a crystalline Ta3HfN4/HfO2 stack, interfacial oxygen 2 nm⁻² was studied in ML-r2SCAN meta-GGA (remark: a learned potential made the glass; this method failed a lab check), where its EWF equals 4.98 eV.
Within ML-r2SCAN meta-GGA, an IrTa/HfSiO4 stack (remark: a learned potential made the glass; this method failed a lab check) is found to have an EWF of 4.34 eV.
IrMo on amorphous Al2O3 was studied in ML-r2SCAN meta-GGA (remark: a learned potential made the glass; this method failed a lab check), where its EWF equals 4.39 eV.
Within ML-r2SCAN meta-GGA, a largely disordered Al3Zr/ZrO2 stack (remark: a learned potential made the glass; this method failed a lab check) is found to have an EWF of 3.66 eV.
crystalline W3AlN4 on amorphous HfO2 with 4.5 O/nm² between them was studied in ML-r2SCAN meta-GGA (remark: a learned potential made the glass; this method failed a lab check), where its EWF equals 4.45 eV.
Within ML-r2SCAN meta-GGA, a crystalline Ti3MoN4/ZrO2 stack, interfacial oxygen 4.5 nm⁻² (remark: a learned potential made the glass; this method failed a lab check) is found to have an EWF of 4.80 eV.
TlSn on amorphous ZrO2 was studied in ML-r2SCAN meta-GGA (remark: a learned potential made the glass; this method failed a lab check), where its EWF equals 4.08 eV.
Within ML-r2SCAN meta-GGA, a La3Pt/SiO2 stack (remark: a learned potential made the glass; this method failed a lab check) is found to have an EWF of 3.08 eV.
an AlSb/ZrO2 stack was studied in ML-r2SCAN meta-GGA (remark: a learned potential made the glass; this method failed a lab check), where its EWF equals 3.67 eV.
a crystalline Pt3Re/ZrO2 stack was studied in ML-r2SCAN meta-GGA (remark: a learned potential made the glass; this method failed a lab check), where its EWF equals 4.91 eV.
Within ML-r2SCAN meta-GGA, a BiSc/HfO2 stack (remark: a learned potential made the glass; this method failed a lab check) is found to have an EWF of 3.40 eV.
MnNi on amorphous Al2O3 with 7 O/nm² between them was studied in ML-r2SCAN meta-GGA (remark: a learned potential made the glass; this method failed a lab check), where its EWF equals 5.56 eV.
an AgIr/HfO2 stack was studied in ML-r2SCAN meta-GGA (remark: a learned potential made the glass; this method failed a lab check), where its EWF equals 4.10 eV.
Within ML-r2SCAN meta-GGA, a Ni3Mn/ZrO2 stack, interfacial oxygen 2 nm⁻² (remark: a learned potential made the glass; this method failed a lab check) is found to have an EWF of 4.53 eV.
Within ML-r2SCAN meta-GGA, a CaZr/HfSiO4 stack, interfacial oxygen 2 nm⁻² (remark: a learned potential made the glass; this method failed a lab check) is found to have an EWF of 3.73 eV.
a BiHf/HfO2 stack was studied in ML-r2SCAN meta-GGA (remark: a learned potential made the glass; this method failed a lab check), where its EWF equals 3.56 eV.
Within ML-r2SCAN meta-GGA, crystalline AgGaN2 on amorphous HfO2 (remark: a learned potential made the glass; this method failed a lab check) is found to have an EWF of 4.19 eV.
Within ML-r2SCAN meta-GGA, a PdY/Al2O3 stack (remark: a learned potential made the glass; this method failed a lab check) is found to have an EWF of 3.48 eV.
a crystalline TaZr/HfSiO4 stack was studied in ML-r2SCAN meta-GGA (remark: a learned potential made the glass; this method failed a lab check), where its EWF equals 3.98 eV.
an OsRh/ZrO2 stack was studied in ML-r2SCAN meta-GGA (remark: a learned potential made the glass; this method failed a lab check), where its EWF equals 4.64 eV.
Within ML-r2SCAN meta-GGA, an AlY/SiO2 stack (remark: a learned potential made the glass; this method failed a lab check) is found to have an EWF of 3.28 eV.
a W3Cu/HfO2 stack was studied in ML-r2SCAN meta-GGA (remark: a learned potential made the glass; this method failed a lab check), where its EWF equals 3.93 eV.
Ca3Ru on amorphous HfO2 with 4.5 O/nm² between them was studied in ML-r2SCAN meta-GGA (remark: a learned potential made the glass; this method failed a lab check), where its EWF equals 3.33 eV.
a Sr3W/HfO2 stack was studied in ML-r2SCAN meta-GGA (remark: a learned potential made the glass; this method failed a lab check), where its EWF equals 3.25 eV.
Within ML-r2SCAN meta-GGA, a crystalline W3LuN4/ZrO2 stack (remark: a learned potential made the glass; this method failed a lab check) is found to have an EWF of 4.07 eV.
Within ML-r2SCAN meta-GGA, a Nb3Mn/HfO2 stack (remark: a learned potential made the glass; this method failed a lab check) is found to have an EWF of 3.73 eV.
Within ML-r2SCAN meta-GGA, a crystalline MoNb/HfSiO4 stack (remark: a learned potential made the glass; this method failed a lab check) is found to have an EWF of 4.17 eV.
Hf3Si on amorphous HfSiO4 was studied in ML-r2SCAN meta-GGA (remark: a learned potential made the glass; this method failed a lab check), where its EWF equals 3.90 eV.
Within ML-r2SCAN meta-GGA, an AlBe/SiO2 stack (remark: a learned potential made the glass; this method failed a lab check) is found to have an EWF of 3.84 eV.
a crystalline InTaC2/HfO2 stack was studied in ML-r2SCAN meta-GGA (remark: a learned potential made the glass; this method failed a lab check), where its EWF equals 4.44 eV.
a largely disordered AlZr/ZrO2 stack, interfacial oxygen 4.5 nm⁻² was studied in ML-r2SCAN meta-GGA (remark: a learned potential made the glass; this method failed a lab check), where its EWF equals 3.60 eV.
a MoNi/ZrO2 stack was studied in ML-r2SCAN meta-GGA (remark: a learned potential made the glass; this method failed a lab check), where its EWF equals 4.23 eV.